Estimates, from a fitted model

Columns: ML-estimated coefficient of thermal expansion [10⁻⁶/K]; ML-estimated highest optical mode frequency [cm⁻¹]; ML-estimated Debye temperature Θ_D [K]; ML-estimated melting temperature T_m [kelvin]; ML-estimated heat of formation [eV/atom]
CoYPN, 10 655 485 1800 -1.21
SnHo2Ge2, 14 222 253 1500 -0.78
In4Ge3O12, 5.7 893 424 1800 -1.95
Nb2P0.16As0.84C, 7.8 621 524 2500 -0.76
MoSrS4, 16 502 235 1300 -1.12
PdFeSb2O7, 6.2 773 472 1500 -1.44
Sr3N2, 16 426 292 1500 -0.70
Al2Be2CaO6, 8 986 750 1800 -3.31
Ti0.98Hf0.02, 8 223 393 1800 -0.03
V0.95Rh0.05Te (P63/mmc), 13 244 240 1600 -0.52
BiEuO3, 10 554 302 1700 -2.44
Cs2ZrZnSe2S2, 24 376 174 1300 -1.51
Mo3TiLa6I4O30, 13 912 311 1400 -2.38
NaZnBO3, 15 1268 421 1300 -2.27
Ti0.2Mo0.8C, 6.5 721 759 2700 -0.34
CaI0.3F1.7, 22 428 334 1300 -3.85